# Machine-learning estimates for known or invented materials

AlPO3 [#14]; ML-r²SCAN and r²SCAN+rVV10; electronic contribution to the dielectric constant: 2.92
Sr6CaGe(BO3)6 [#148]; ML-r²SCANh; electronic contribution to the dielectric constant: 2.93
K2SiF6 [#194]; ML-r²SCAN0; electronic contribution to the dielectric constant: 1.88
CuAu7(SeO3)8 [P-1]; ML-r2SCAN; electronic contribution to the dielectric constant: 5.26
GaFSe [#131]; ML-r2SCAN; r2SCAN high-frequency relative permittivity: 5.52
ordered AgAlTe1.5S0.5 [#5]; ML-HSE06; electronic contribution to the dielectric constant: 6.74
Ga3AsTe2Se [#8]; ML-HSE06; electronic contribution to the dielectric constant: 9.0
BaMn3(PO4)3 [Imma]; ML-r²SCAN+U and HSE06; electronic contribution to the dielectric constant: 3.33
Li4Mn3Sn2O9 [P63cm]; ML-HSE06; electronic contribution to the dielectric constant: 3.56
BaSrNa2Se2F2 [P4mm]; ML-HSE06; electronic contribution to the dielectric constant: 3.62
SrCaTi4O10 [P1]; ML-HSE06; electronic contribution to the dielectric constant: 4.63
La3InTe6 [P21212]; ML-r2SCAN; electronic contribution to the dielectric constant: 11.1
InHfSbO6 [#149]; ML-HSE06; electronic contribution to the dielectric constant: 3.91
AgAlSnO4 [#2]; ML-r2SCAN; r2SCAN high-frequency relative permittivity: 3.76
Mg4Cu2H12CN [P21/m]; ML-HSE06; electronic contribution to the dielectric constant: 3.77
Ca6Sc26H2BrN33 [#9]; ML-r2SCAN; electronic contribution to the dielectric constant: 8.1